Surrogate-model predictions

- ThN(111) on a Cu3PSe4(010) substrate: ML-estimated r2SCAN+rVV10 (remark: this method failed a lab check: work of separation) interfacial work of separation 3.38 J/m²
- I-42m Cu2CdGeSe4(001) on Pm-3m KMgF3(100): ML-estimated r2SCAN+rVV10 interfacial work of separation 0.38 J/m²
- Sb(0001) on a Sr2PdO3(101) substrate: ML-estimated r2SCAN+rVV10 (remark: this method failed a lab check: work of separation) interfacial work of separation 0.6 J/m²
- P-62m Pt2Ge(10-10) on Fm-3m Ir(100): ML-estimated r2SCAN+rVV10 interfacial work of separation 4.31 J/m²
- Mg2SiO4(100) on a CdAs2(110) substrate: ML-estimated r2SCAN+rVV10 interfacial work of separation 0.97 J/m²
- FeNi(101) on a rhombohedral Al2O3(0001) substrate: ML-estimated r2SCAN+rVV10 (remark: this method failed a lab check: work of separation) interfacial work of separation 2.11 J/m²
- MgBe2N2(10-11) on a KInTe2(110) substrate: ML-estimated r2SCAN+rVV10 interfacial work of separation 0.38 J/m²
- Nb2GaC(0001) on a GdGaO3(001) substrate: ML-estimated r2SCAN+rVV10 (remark: this method failed a lab check: work of separation) interfacial work of separation 3.03 J/m²
- Cr(100) on a bcc W(110) substrate: ML-estimated r2SCAN+rVV10 interfacial work of separation 3.97 J/m²
- P-43m Cu3VS4(110) on Fm-3m HgF2(111): ML-estimated r2SCAN+rVV10 interfacial work of separation 0.84 J/m²
- interface between Cd(0001) and Li2O(110): ML-estimated r2SCAN+rVV10 (remark: this method failed a lab check: a work of adhesion's change between two substrates) interfacial work of separation 0.74 J/m²
- YPO4(100) on a Cu2CdGeTe4(110) substrate: ML-estimated r2SCAN+rVV10 interfacial work of separation 0.54 J/m²
- Pt(001) on Sr2TiO4(001) (K2NiF4 structure): ML-estimated r2SCAN+rVV10 (remark: this method failed a lab check: a work of adhesion's change between two substrates) interfacial work of separation 1.41 J/m²
- Fe(110) on a V2B3(010) substrate: ML-estimated r2SCAN+rVV10 interfacial work of separation 4.96 J/m²
- Pt2B(0001) on a Cd2GeAs4(100) substrate: ML-estimated r2SCAN+rVV10 (remark: this method failed a lab check: work of separation) interfacial work of separation 1.73 J/m²
- I4/mmm Sr2TiO4(001) on I-42m Cu2CdSiTe4(001): ML-estimated r2SCAN+rVV10 interfacial work of separation 0.61 J/m²
- NbTe4(100) on a NiSi2(111) substrate: ML-estimated r2SCAN+rVV10 interfacial work of separation 0.62 J/m²
- Cu2SnTe3(010) on a PbSe(111) substrate: ML-estimated r2SCAN+rVV10 (remark: this method failed a lab check: work of separation) interfacial work of separation 0.27 J/m²
- Na3OCl(110) on a KI(110) substrate: ML-estimated r2SCAN+rVV10 interfacial work of separation 0.36 J/m²
- PtGe2(010) on a LaZn(110) substrate: ML-estimated r2SCAN+rVV10 interfacial work of separation 2.41 J/m²
- PdGa(100) on an Ag2O(100) substrate: ML-estimated r2SCAN+rVV10 (remark: this method failed a lab check: work of separation) interfacial work of separation 2.58 J/m²
- TbPO4(110) on an AlGaN2(110) [wurtzite (10-10)] substrate: ML-estimated r2SCAN+rVV10 interfacial work of separation 1.26 J/m²
- MnIr(112) on a BaAg2(011) substrate: ML-estimated r2SCAN+rVV10 interfacial work of separation 2.13 J/m²
- Sc5Ge3(10-11) on a NiB(110) substrate: ML-estimated r2SCAN+rVV10 interfacial work of separation 3.53 J/m²